Machine-learning estimates, not calculations

surrogate HSE06 run on θ-Al2O3 [#12], diffusion of Al-site Li via Al vacancies, 5- charge state finished: migration barrier = 2.21 eV
ML-estimated HSE06 run on alpha-quartz SiO2, Na-Li pair (Na_i–Li_i) (remark: shallow levels aren't counted) finished: trap level Et − Ev (2+/0) = 5.12 eV
ML-estimated HSE06 run on ordered Hf0.5Zr0.5O2 [#7], Ge-Cd pair (Ge_Zr–Cd_Zr), ordered arrangement of the alloy atoms finished: Eb (Cd_Zr[−] + Ge_Zr[0] → (Cd_Zr-Ge_Zr)[−], > 0 is attractive) = 0.4 eV
surrogate r2SCAN run on zinc-blende ZnTe [#216], S_i diffusion, 1+ charge state finished: migration barrier = 0.62 eV
ML-HSE06 run on diamond cubic Si [Fd-3m], Bi on Si's site next to interstitial Cl (remark: shallow levels aren't counted) finished: trap level Et − Ev (2+/0) = 0.61 eV
ML-predicted HSE06 run on rutile TiO2, S-C pair (S_O–C_O) (remark: shallow levels aren't counted) finished: trap level Et − Ev (0/2−) = 2.93 eV
ML-HSE06 run on α-quartz GeO2 [P3121], Hf on Ge's site next to interstitial vanadium (V, which isn't a vacancy) (remark: shallow levels aren't counted) finished: trap level Et − Ev (2+/+) = 3.08 eV
ML-estimated HSE06 run on fluorite CaF2, F-Cl pair (F_Ca–Cl_F) (remark: shallow levels aren't counted) finished: trap depth Ec − Et (4+/3+) = 9.02 eV
ML-HSE06 run on rutile SnO2 [P42/mnm], S on O's site next to interstitial H finished: Eb (S_O[6+] + H_i[+] → (S_O-H_i)[7+], > 0 is attractive) = -1.47 eV
estimated HSE06 run on β-Si3N4, Li-Be pair (Li_i–Be_i) finished: Eb (Be_i[2+] + Li_i[+] → (Be_i-Li_i)[3+], > 0 is attractive) = -1.06 eV
ML-HSE06 run on periclase (MgO), Ni-Nb pair (Ni_Mg–Nb_Mg) finished: Eb (neutral pair from neutral constituents, > 0 is attractive) = 0.92 eV
ML-estimated HSE06 run on w-AlN, Ni-Be pair (Ni_i–Be_Al) finished: Eb (EF at midgap, > 0 is attractive) = 1.13 eV
surrogate HSE06 run on wurtzite ZnO [P63mc], Si on Zn's site next to Y on Zn's site finished: Eb (Si_Zn[2+] + Y_Zn[+] → (Si_Zn-Y_Zn)[3+], > 0 is attractive) = -0.87 eV
ML-predicted HSE06 run on polar orthorhombic HfO2 [#29], F-N pair (F_i–N_O) finished: Eb (N_O[4+] + F_i[0] → (N_O-F_i)[4+], > 0 is attractive) = 2.11 eV
ML-estimated HSE06 run on zinc-blende InP, Nb-Al pair (Nb_In–Al_In) finished: Eb (Al_In[0] + Nb_In[+] → (Al_In-Nb_In)[+], > 0 is attractive) = -0.02 eV
ML-predicted HSE06 run on ceria (CeO2) [#225], vacancy-C pair (V_Ce–C_O) finished: Eb (EF at midgap, > 0 is attractive) = 5.41 eV
ML-predicted HSE06 run on molybdenite (MoS2) [#194], Zn-N pair (Zn_Mo–N_S) finished: Eb (N_S[0] + Zn_Mo[−] → (N_S-Zn_Mo)[−], > 0 is attractive) = 0.41 eV
estimated HSE06 run on 3C-SiC [F-43m], P on Si's site next to a vacancy of Si finished: Eb (neutral pair from neutral constituents, > 0 is attractive) = 1.54 eV
estimated HSE06 run on zinc-blende BAs [#216], Ti_i diffusion, 2+ charge state finished: migration barrier = 2.7 eV
ML-estimated HSE06 run on wurtzite GaN, vacancy-Ni pair (V_Ga–Ni_Ga) finished: Eb (neutral pair from neutral constituents, > 0 is attractive) = 0.85 eV
surrogate HSE06 run on Cu2O [#224], Cl-Ca pair (Cl_O–Ca_Cu) finished: Eb (Ca_Cu[+] + Cl_O[+] → (Ca_Cu-Cl_O)[2+], > 0 is attractive) = -0.34 eV
ML-estimated HSE06 run on monoclinic ZrO2 [#14], Ni-N pair (Ni_i–N_O) (remark: shallow levels aren't counted) finished: trap level Et − Ev (5+/4+) = 1.15 eV
ML-HSE06 run on bixbyite In2O3 [Ia-3], Na on In's site next to Zr on In's site (remark: shallow levels aren't counted) finished: trap level Et − Ev (+/0) = 0.43 eV
surrogate HSE06 run on zinc-blende SiGe [F-43m], P on Ge's site next to interstitial Na, an ordered alloy finished: Eb (EF at the CBM, > 0 is attractive) = 0.24 eV
ML-HSE06 run on hafnon (HfSiO4), Na-As pair (Na_Hf–As_O) finished: Eb (neutral pair from neutral constituents, > 0 is attractive) = 6.13 eV
ML-estimated HSE06 run on InGaZnO4 [P2/m], Sc on In's site next to a vacancy of Zn, an ordered alloy finished: Eb (EF at midgap, > 0 is attractive) = 0.05 eV
ML-predicted HSE06 run on B3 AlAs, Se-C pair (Se_As–C_As) finished: Eb (EF at the VBM, > 0 is attractive) = 0.38 eV
estimated HSE06 run on BN [#216], Y-F pair (Y_B–F_N) (remark: shallow levels aren't counted) finished: trap level Et − Ev (−/2−) = 5.26 eV
estimated HSE06 run on zinc-blende ZnS, Ti-Te pair (Ti_Zn–Te_S) finished: Eb (EF at midgap, > 0 is attractive) = 0.31 eV
surrogate r2SCAN run on rhombohedral LaAlO3 [#167], Zr_i diffusion, 2+ charge state finished: migration barrier = 2.2 eV
ML-r2SCAN run on diamond-cubic Ge [#227], diffusion of Ge-site Co via Ge vacancies, 1- charge state finished: migration barrier = 1.08 eV
estimated HSE06 run on cubic diamond (C), Ru-Cl pair (Ru_C–Cl_C) finished: Eb (Cl_C[2+] + Ru_C[+] → (Cl_C-Ru_C)[3+], > 0 is attractive) = 0.41 eV